- cesium disulfate(100) surface in C2/c: ML-r2SCAN ionisation energy 6.79 eV
- GaZnN2 in R3m: ML-r2SCAN plasma energy ħω_p (r2SCAN) 3.65 eV
- Bi2O3 in Ia-3, Bi migration by the interstitial mechanism, charge: 3, path: the easiest: ML-HSE06 on a learned potential's paths migration barrier Em 0.71 eV
- amorphous Hf0.74P0.11Ca0.08La0.07O1.94: ML-r2SCAN+rVV10 (remark: a learned potential made the glass) energy of formation ΔEf -3.59 eV/atom